# Surrogate-model predictions for real and hypothetical materials (not calculations)

Calculations on NiLiAs2 (No. 160) with ML-r²SCAN yield an estimated energy band gap of 0.00 eV.
Calculations on amorphous Ba43Cu31La19Mg7 oxide with ML-r²SCAN (remark: a learned potential made the glass) yield a DC dielectric constant of 16.7.
With ML-r²SCAN, we obtain for PbBiO5I (No. 39) a shear modulus of elasticity of 25.8 GPa.
With ML-r2SCAN+rVV10, we obtain for melt-quenched amorphous Te62Se23Sc9Ga6 (remark: a learned potential made the glass) a density of 5.28 g/cc.
With ML-r2SCAN+rVV10 with HSE06 band edges, we obtain for Zn_i in ZnMgTe2 (No. 115) (remark: further charges may be stable) a (+/0) level relative to the valence band maximum of 1.68 eV.
Calculations on neutral V_C in Ca3C4 (No. 227) (carbon-rich environment) with ML-r²SCAN yield a defect formation enthalpy ΔHf of 1.19 eV.
With ML-r2SCAN+rVV10 with HSE06 band edges, we obtain for B_S in Sc2Mn6S9 (No. 162) (remark: further charges may be stable) a (0/-) level relative to the valence band maximum of 0.65 eV.
With ML-r2SCAN+rVV10, we obtain for a single boron impurity atom in Co (No. 166) a ΔH_sol (elemental solute reference) of 0.25 eV.
Calculations on 1L PtSe2 supported on Ag(110) with ML-r2SCAN+rVV10 yield a work per unit area to rigidly separate the interface of 0.93 J/m^2.
With ML-r²SCAN, we obtain for ZnMgF4 (No. 173) a bulk modulus B0 of 85 GPa.
Calculations on Re(0001)/KCl(001) with ML-r2SCAN+rVV10 (remark: this method failed a lab check) yield an ideal work of separation (W_sep) of 0.43 J/m^2.
With ML-r2SCAN+rVV10 with HSE06 band edges, we obtain for a Na2S(111) [Fm-3m]/ZrO2(110) [Fm-3m] junction a valence band lineup (Na2S measured from ZrO2) of 0.70 eV.
Calculations on melt-quenched amorphous Se45Si32Ga23 with ML-r2SCAN+rVV10 (remark: a learned potential made the glass) yield a Young's modulus (Y) of 47.0 GPa.
Calculations on the (101) surface of In11As6PS4 (Cc) with ML-r2SCAN+rVV10 yield a γ_surf of 0.61 J/m^2.
Calculations on Re2B3 (No. 88) with ML-r²SCAN yield an unscreened plasma frequency of 3.93 eV.
Calculations on PtMo16Ni2Na3O36 (No. 12) with ML-HSE06 yield an estimated energy band gap of 0.86 eV.
With ML-r²SCAN, we obtain for Hf3Si2 on ZnO(000-1) an interfacial energy of -3.36 J/m^2.
With ML-r²SCAN, we obtain for LiAl4O5(OH)3 (Pm) a formation energy of -2.62 eV atom⁻¹.
With ML-HSE06, we obtain for Co13FeIn2CaAs8P2 (No. 160) an estimated energy band gap of 0.00 eV.
Calculations on neutral V_Pd in Pt5Pd2Ni4Fe (No. 160) (palladium-rich environment) with ML-r²SCAN yield a defect formation enthalpy ΔHf of 1.18 eV.
Calculations on iron vacancy migration in FeS (No. 62) (ion charge: 2, path: the easiest) with ML-r2SCAN+rVV10 on a learned potential's paths yield a migration barrier Em of 1.00 eV.
Calculations on BeGeN2 (No. 33) with ML-r2SCAN, quasi-harmonic to first order yield a r²SCAN orientation-averaged coefficient of linear thermal expansion at room temperature of 4.1 ppm/°C.
Calculations on the Li–Sc exchange defect in ScLi3Sb2 (No. 164) (charge: 0) with ML-r²SCAN yield an energy cost of swapping two nearby atoms of 1.14 eV.
With ML-r2SCAN+rVV10, we obtain for SnAgLaTe3 (No. 63) a mh* of 0.53 m0.
Calculations on NaTe19O3F11 (No. 2) with ML-r2SCAN+rVV10 (remark: without LO-TO splitting) yield a highest-frequency Γ mode without LO–TO splitting of 644 cm-1.
Calculations on AlBa2GeP (No. 11) with ML-r2SCAN+rVV10 yield a me* of 0.47 m0.
Calculations on ZnLu2(CN)8·8H2O (No. 2) with ML-r2SCAN+rVV10 yield a mh* of 9.2 m0.
Calculations on AlGa2InO6 (No. 15) with ML-r2SCAN+rVV10 yield a formation energy of -2.34 eV atom⁻¹.
With ML-r2SCAN with hybrid band edges, we obtain for amorphous Ti0.8Ge0.2O1.6 on SiGe (remark: a learned potential made the glass; this method failed a lab check) a conduction-band offset ΔEc (Ti0.8Ge0.2O1.6 relative to SiGe) of 0.73 eV.
Calculations on the interface between Pd3Sn and ZnS(001) with ML-r²SCAN yield an interfacial energy of 1.17 J/m^2.
With ML-HSE06 + SOC, we obtain for the SiGe (Ge content 15.625%)–Si0.78125Ge0.1875Sn0.03125 heterointerface grown on Ge(110) (remark: this method failed a lab check) a conduction band lineup (Si0.78125Ge0.1875Sn0.03125 measured from Si0.84375Ge0.15625) of 0.07 eV.
With ML-r²SCAN, we obtain for amorphous SiO2/HfO2 with an oxide layer of 75% U and 25% La (remark: a learned potential made the glass; this method failed a lab check; the HfO2 is largely crystalline) a Vt shift of -0.266 V.